* O4 Sb1 Sc1(001) slab [No. 15]: ML-r2SCAN+rVV10 E_vac − E_VBM 7.40 eV